Approximate values from a learned model for possibly hypothetical materials (not simulated directly):

Compound & Symmetry & Method & Result \\
\hline
MgSc3 & #71 & ML-r2SCAN meta-GGA & tensile modulus 75 GPa \\
Zn5In8Y5 & #51 & ML-r2SCAN meta-GGA & 12 component of the elastic stiffness tensor in Voigt notation 46 GPa \\